Output of a DFT surrogate for possibly hypothetical materials (not calculations)

[ML-r²SCAN] Na5Ga3Si5O17 (space group P-1): Young's modulus = 120 GPa
[ML-r²SCAN] orthorhombic Bi3Ir2Mg8 (space group Cmmm): cohesive energy Ec including the spin-orbit interaction = 2.69 eV/atom
[ML-r²SCAN] rhombohedral InAg9Ca2 (space group R-3m): r.m.s. Fermi speed = 7.45 ×10⁵ m/s
[ML-r²SCAN] tetragonal Ir2FeZn2 (space group P4/nmm): N(EF) including spin-orbit coupling = 0.328 per eV per atom